Estimated by a model fitted to DFT

{"compound": "SiC", "space_group": "F-43m", "system": "Hf migration by the interstitial mechanism, 3C, charge +1", "method": "ML-predicted DFT-r2SCAN", "migration barrier [eV]": 1.8}